Calculated results with some random noise added

bixbyite indium sesquioxide, magnesium–vacancy defect pair (Mg_In–V_In) by approximate HSE (remark: Mg_In–v_In(-4) may not be converged) -> complex binding energy ((Mg_In-V_In)′′′′ formed from Mg_In′ + V_In′′′, > 0 is attractive) -1.15 eV
cubic indium(III) phosphide (F4̄3m), sulfur–silicon defect pair (S_P–Si_In) by approximate HSE -> complex binding energy ((S_P-Si_In)•• formed from S_P• + Si_In•, > 0 is attractive) -0.37 eV
zinc blende ZnSe, zinc divacancy (V_Zn–V_Zn) by approximate HSE (remark: v_Zn–v_Zn can rearrange into a lower defect) -> complex binding energy ((V_Zn-V_Zn)′′′′ formed from V_Zn′′ + V_Zn′′, > 0 is attractive) -1.76 eV
magnesia (Fm3̄m), gallium–vacancy defect pair (Ga_Mg–V_O) by approximate HSE -> complex binding energy ((Ga_Mg-V_O)× formed from Ga_Mg× + V_O×, > 0 is attractive) 1.32 eV
cubic yttrium(III) oxide (Ia3̄), aluminum–hafnium defect pair (Al_Y–Hf_Y) by approximate HSE -> complex binding energy ((Al_Y-Hf_Y)•• formed from Al_Y• + Hf_Y•, > 0 is attractive) 0.18 eV
ordered Hf₀.₅Zr₀.₅O₂ (Pc), carbon–tungsten defect pair (C_O–W_Hf), atomically ordered alloy by approximate HSE -> complex binding energy ((C_O-W_Hf)′ formed from C_O′′ + W_Hf•, > 0 is attractive) 1.81 eV
diamond cubic silicon (Fd3̄m), sulfur–antimony defect pair (S_Si–Sb_Si) by approximate HSE -> complex binding energy ((S_Si-Sb_Si)• formed from S_Si× + Sb_Si•, > 0 is attractive) 1.1 eV
4H-silicon carbide, beryllium–nitrogen defect pair (Be_Si–N_C) by approximate HSE -> complex binding energy ((Be_Si-N_C)× formed from Be_Si′ + N_C•, > 0 is attractive) 1.09 eV
diamond-cubic Ge (Fd-3m), Al on Ge's site next to N on Ge's site by approximate HSE -> complex binding energy ((Al_Ge-N_Ge)′′ formed from Al_Ge′ + N_Ge′, > 0 is attractive) 0.67 eV
monoclinic hafnium dioxide (P2₁/c), lutetium–tin defect pair (Lu_Hf–Sn_Hf) by approximate HSE -> complex binding energy ((Lu_Hf-Sn_Hf)′ formed from Lu_Hf′ + Sn_Hf×, > 0 is attractive) 0.25 eV
IGZO (P2/m), fluorine–hydrogen defect pair (Fᵢ–Hᵢ), atomically ordered alloy by approximate HSE (remark: F_i–H_i(+2) is lower with its parts further apart; the host may rearrange around F_i–H_i(+2); F_i(+1) can rearrange into a lower defect; F_i can rearrange into a lower defect) -> complex binding energy ((Fᵢ-Hᵢ)•• formed from Fᵢ• + Hᵢ•, > 0 is attractive) -0.19 eV
antiferrodistortive strontium titanium oxide, fluorine–niobium defect pair (F_O–Nb_Ti) by approximate HSE (remark: sensitive to the host's soft mode; the perfect host can distort, which the reference lacks) -> complex binding energy (neutral pair from neutral constituents, > 0 is attractive) -1.17 eV
2H-WSe2 (P63/mmc), Cl on Se's site next to Re on W's site by approximate HSE (remark: the donor level of Re_W is probably too deep) -> complex binding energy ((Cl_Se-Re_W)• formed from Cl_Se• + Re_W×, > 0 is attractive) -0.03 eV
h-boron nitride (P6₃/mmc), beryllium–nitrogen defect pair (Be_B–N_B) by approximate HSE -> complex binding energy ((Be_B-N_B)′ formed from Be_B′ + N_B×, > 0 is attractive) 0.08 eV
diamond (carbon), beryllium–phosphorus defect pair (Be_C–P_C) by approximate HSE -> complex binding energy ((Be_C-P_C)′ formed from Be_C′′ + P_C•, > 0 is attractive) 2.05 eV
beta-Si3N4 (P63/m), O on N's site next to interstitial H by approximate HSE (remark: the host may rearrange around O_N–H_i(0)) -> complex binding energy ((O_N-Hᵢ)× formed from O_N• + Hᵢ′, > 0 is attractive) 2.66 eV
sapphire (aluminium oxide), zirconium–zirconium defect pair (Zr_Al–Zr_Al) by approximate HSE -> complex binding energy ((Zr_Al-Zr_Al)′ formed from Zr_Al′ + Zr_Al×, > 0 is attractive) 2.3 eV
α-gallium(III) nitride, arsenic–calcium defect pair (As_N–Ca_Ga) by approximate HSE (remark: As_N–Ca_Ga can rearrange into a lower defect) -> complex binding energy (neutral pair from neutral constituents, > 0 is attractive) 0.88 eV
cassiterite (stannic oxide), indium–vacancy defect pair (In_Sn–V_O) by approximate HSE -> complex binding energy (Fermi level at the valence band maximum, > 0 is attractive) 0.28 eV
w-aluminum nitride, gallium–hafnium defect pair (Ga_Al–Hf_Al) by approximate HSE -> complex binding energy ((Ga_Al-Hf_Al)• formed from Ga_Al× + Hf_Al•, > 0 is attractive) -0.01 eV